Machine-learning estimates, not calculations

ML-r²SCAN+rVV10 gives tetragonal FePd (101) on monoclinic Gd$_{3}$BiO$_{3}$ (100) (remark: this method failed a lab check: work of separation) a W$_{sep}$ of 2.11 J/m2.
ML-r²SCAN+rVV10 predicts that δ-NbN (100) on tetragonal AgGaSe$_{2}$ (101) (remark: this method failed a lab check: work of separation) has a W$_{sep}$ of 1.18 J/m2.
ML-r²SCAN+rVV10 predicts that cubic FeCo (110) on cubic La$_{2}$O$_{3}$ (110) (remark: this method failed a lab check: work of separation) has a W$_{sep}$ of 1.13 J/m2.
ML-r²SCAN+rVV10 predicts that cubic Ge (111) on tetragonal AgLaOS (001) has a W$_{sep}$ of 1.26 J/m2.